Machine-learning estimates, not calculations

formula, space group, system, theory, remark, result
ferroelectric orthorhombic HfO2, -, complex formed by O-site As and Hf-site Si, surrogate HSE06, -, binding energy Eb for neutral pair from neutral constituents (positive means attraction) 1.77 eV
C, No. 227, complex formed by Pt on a lattice site and a Cu interstitial defect, surrogate HSE06, shallow levels aren't counted, (0/1-) acceptor level below the conduction band 2.19 eV
θ-Al2O3, No. 12, "O-vacancy-assisted migration of O-site As, charge state -1", surrogate r2SCAN, -, migration barrier 4.11 eV
2H-WSe2, No. 194, complex formed by W-site Mg and W-site Ti, ML-estimated HSE06, -, binding energy Eb for (Mg_{W}-Ti_{W})^2- from Mg_{W}^1- + Ti_{W}^1- (positive means attraction) 0.22 eV
ZrO2, P21/c, "Mn migration by the interstitial mechanism, monoclinic, charge +1", estimated r2SCAN, -, migration barrier 2.87 eV
4H-SiC, -, complex formed by Si-site Sn and a C interstitial, estimated HSE06, -, binding energy Eb for neutral pair from neutral constituents (positive means attraction) -0.09 eV
bixbyite Sc2O3, No. 206, "migration of the W interstitial, charge state +6", ML-estimated HSE06, -, migration barrier 2.34 eV
zinc-blende AlAs, No. 216, "migration of the Ge interstitial, charge state 0", ML-estimated r2SCAN, -, migration barrier 0.87 eV
zinc-blende GaAs, No. 216, complex formed by Ga-site Li and a K interstitial defect, ML-estimated HSE06, -, binding energy Eb for Fermi energy at mid-gap (positive means attraction) 0.91 eV
diamond cubic Si, No. 227, complex formed by P on a lattice site and a C interstitial defect, ML-estimated HSE06, -, binding energy Eb for (P_{Si}-C_{i})^1+ from P_{Si}^1+ + C_{i}^0 (positive means attraction) 0.42 eV
rock-salt MgO, -, complex formed by Mg-site Ag and Mg-site In, ML-HSE06, -, binding energy Eb for Fermi energy at mid-gap (positive means attraction) 0.43 eV
bixbyite In2O3, No. 206, complex formed by O-site N and a Cr interstitial defect, surrogate HSE06, -, binding energy Eb for (N_{O}-Cr_{i})^6+ from N_{O}^3+ + Cr_{i}^3+ (positive means attraction) -2.2 eV